Fe(110) on LaOCl(001) (matlockite structure) by ML-r²SCAN+rVV10 (remark: this method failed a lab check) => work of separation 0.65 J/m²
ScMnRhSi₂ in I-4m2 by ML-DFT-r2SCAN => bulk modulus 141 GPa
FrNp₃O₉ in P-1, calculated at 300 K by ML-r²SCAN+U => isotopically pure lattice thermal conductivity 2.35 W/(m K)
Pt2WTe4 in I-43m, neutral Pt vacancy, Pt-rich by ML-DFT-r2SCAN => formation energy 1.49 eV
ordered In₀.₇₅Al₀.₂₅P in I-42m, point defect Inᵢ by ML-DFT-HSE06 (remark: further charges may be stable) => transition level above valence band (+1/0) 2.01 eV
PbSO₃ in P2₁/m by ML-DFT-r2SCAN => static dielectric constant 37.2
amorphous In₀.₁₃Ge₀.₁₅Si₀.₁S₀.₆₂ by ML-r²SCAN with HSE06's shift (remark: a learned potential made the glass; this method failed a lab check) => estimated Tauc gap 2.18 eV
film of NiP₃ on diamond(001) by ML-r²SCAN with HSE06 band edges (remark: this method failed a lab check) => electron barrier 4.11 eV
Tl in the Rh matrix (T = 900 K) by ML-DFT-r2SCAN => free energy of segregation to grain boundaries -0.78 eV
MgS(100) covered by TiSi₂(111) [Fddd] by ML-r²SCAN+rVV10 with HSE06 band edges (remark: this method failed a lab check) => electron barrier 1.90 eV
amorphous In₀.₅₂Ga₀.₂₆Zn₀.₂₂O₁.₃₉ by ML-r²SCAN+rVV10 (remark: a learned potential made the glass) => density 6.25 g/cm³
ZrTe₃(001) on BaSnO₃(100), lattice match 2 by ML-r²SCAN+rVV10 (remark: this method failed a lab check) => work of separation 0.46 J/m²